At the ML-r²SCAN level, hexagonal Au₄Pt₂CuCo₂Mn₂Mg₂ in P6̄m2, #187 shows a G of 45.7 GPa.
At the ML-r²SCAN level, the (001) surface of Y3CuSi3 in Imm2 shows a surface energy of 0.95 J m-2.
At the ML-DD-RSH-CAM level, Pd on Ga's site in GaAl3N4 in Pmn21 (remark: further charges may be stable) shows a transition level ε(-/0) measured from the VBM of 2.88 eV.
At the ML-r2SCAN+rVV10 with HSE06 band edges level, Mg₂Ge(111) contacted by HfW₂(111) (remark: this method failed a lab check) shows an n-SBH of 0.04 eV.
According to ML-HSE06, the O(Bi) defect in cubic BiGa₁₅As₁₆ in I4̄3m, #217 (remark: further charges may be stable) has a transition level ε(0/+) measured from the VBM of 0.31 eV.
According to ML-DD-RSH-CAM, Cd on O's site in C10H8CdN2O2S2 in P21/c (remark: further charges may be stable) has a transition level ε(0/+) measured from the VBM of 2.46 eV.
At the ML-r²SCAN level, tetragonal Ni₂Ca₃Ti₃ in P4/mmm, #123 shows a G of 23.8 GPa.
According to ML-r²SCAN, monoclinic GeSi₂N₄(100) surface in P2₁/m, #11 has an ionization potential of 6.39 eV.
At the ML-r²SCAN level, amorphous Ba₁₁Fe₁₂Nb₅₈P₁₉ (remark: a learned potential made the glass) shows a formation energy E_f of -0.22 eV/atom.
At the ML model of the study of adsorption in HSE06+D4 (starting from r2SCAN's structures) level, orthorhombic TiAsTe₄(010) surface in Cmc2₁, #36 shows a H adsorption energy (HSE06+D4) of 0.59 eV.
At the ML-HSE06 level, trigonal SnZr₂O₆ in P3̄1m, #162 shows a predicted VBM–CBM gap of 4.23 eV.
At the ML-r2SCAN+rVV10 level, Os(0001) on RuO2(110) (rutile structure) (remark: this method failed a lab check) shows a work of separation of 2.51 J m-2.
According to ML-r²SCAN, amorphous B₁₆Si₃₁Zr₅₃ (remark: a learned potential made the glass; the modulus is about 15% above a fully relaxed glass's) has an elastic modulus of 141 GPa.
At the ML-HSE06 level, the Vac(O) (q = 0) defect in monoclinic Ba₃In₂Sb₄O₁₆ in P2₁/c, #14 (μ_O at the O-rich limit) shows a defect formation energy of 3.17 eV.
At the ML-r²SCAN level, amorphous Zn₀.₆₄Mg₀.₃₁Sn₀.₀₅O₁.₀₅ (remark: a learned potential made the glass) shows a static relative permittivity εr of 11.6.
At the ML-r2SCAN+rVV10 level, orthorhombic MnZn₂Th in Cmcm, #63 shows a G of 42.0 GPa.
According to ML-r2SCAN+rVV10, orthorhombic AgYCaTe₂S(111) surface in Cmcm, #63 has a surface energy of 0.60 J m-2.
According to ML-HSE06, the Hg(Al) defect in tetragonal Al₂HgSiSb₄ in I4̄2m, #121 (remark: further charges may be stable) has a transition level ε(0/+) measured from the VBM of 0.01 eV.
According to ML-r2SCAN+rVV10, amorphous W₀.₄₈Al₀.₃₂Zr₀.₂O₂.₃₂ (remark: a learned potential made the glass) has a material density of 5.07 g/cm³.
At the ML-r2SCAN with HSE06 band edges level, the AuPb₂–AlGaSb₂(001) interface (remark: this method failed a lab check) shows an n-SBH of 0.59 eV.
At the ML-r²SCAN level, rhombohedral Fr₂CdSe₂O₆ in R3̄m, #166 shows an ion-clamped dielectric constant of 3.22.
At the ML-r2SCAN+rVV10 level, monolayer TiS3 on Au(100) shows an unrelaxed work of separation W_sep of 0.71 J m-2.
At the ML-r2SCAN with HSE06 band edges level, the CoSi₂–diamond(100) interface (remark: this method failed a lab check) shows an n-SBH of 4.60 eV.
At the ML-r²SCAN level, Nd6SbTe4Au in Immm shows a plasma energy of 2.81 eV.
At the ML-r²SCAN level, rhombohedral Pb₂Cs₂O₃ in R3̄m, #166 shows a hole effective mass of 0.48 m₀.
According to ML-r2SCAN+rVV10 with HSE06 band edges, RuAl(110) on Ga2O3(01−12) (corundum structure) has an n-SBH of 1.10 eV.
According to ML-r²SCAN, Pd5AgSi in Imm2 has an electron-phonon resistivity at 300 K of 8.0 μΩ cm.
At the ML-r²SCAN level, Ta3W on amorphous ZrO2 (remark: a learned potential made the glass; this method failed a lab check) shows an effective work function of 3.94 eV.
According to ML-HSE06, tetragonal Lu₂NaAsCBr₆ in I4̄, #82 has a predicted VBM–CBM gap of 3.37 eV.
According to ML-r2SCAN+rVV10, amorphous Si₀.₃₈Zr₀.₂₇Sc₀.₂₁Ba₀.₁₄O₁.₇₅₅ (remark: a learned potential made the glass) has a material density of 3.98 g/cm³.
According to ML-r2SCAN+rVV10, the interface between Cd(0001) and Ti-terminated 211 MAX-type Ti₂SC(0001) (remark: this method failed a lab check) has a work of separation of 2.91 J m-2.
According to ML-r²SCAN, tetragonal IrSnCaC₂ in I4̄m2, #119 has a plasma energy of 4.10 eV.